monoclinic V2Se9(110) on an orthorhombic lanthanum scandate (111) substrate; ML-r2SCAN+rVV10; shortest distance across the interface 1.9 Å
cubic ScPt3(100) on a tetragonal zirconia(100) substrate; ML-r2SCAN+rVV10; shortest distance across the interface 2.1 Å
trigonal bismuth phosphate (10-10) on an orthorhombic magnesium germanium nitride (100) substrate; ML-r2SCAN+rVV10; shortest distance across the interface 1.8 Å
rhombohedral diyttrium carbide (0001) on a hexagonal Zr5Al3C(10-10) substrate; ML-r2SCAN+rVV10; shortest distance across the interface 2.9 Å